Ag21Br26Cl7Rb (P6/mmm, no. 191) by ML-HSE06 hybrid DFT -> estimated band gap Eg 0.0 eV